Rough figures, taken from calculations and perturbed at random

According to approximate HSE06, the Sc_Hf-Ti_Hf complex in HfO2 [Pca21] (remark: the host may rearrange around Sc_Hf–Ti_Hf(+1); the host may rearrange around Sc_Hf–Ti_Hf(+2)) has a thermodynamic +2/+1 level above the valence band of 0.68 eV.